ML estimates (not first-principles results)

compound; symmetry; functional; plasma frequency ωp [eV]
Y3Sb2La; No. 164; ML-r2SCAN+rVV10; 2.65